Machine-learning estimates, not calculations

hexagonal WN(10-10) deposited on cubic GaAs(100)
functional: surrogate r2SCAN+rVV10
remark: this method failed a lab check: work of separation
ideal work of separation: 0.76 J/m2

P63/mmc PdTe(10-10) on Pm-3m YPd3(110)
functional: surrogate r2SCAN+rVV10
ideal work of separation: 2.46 J/m2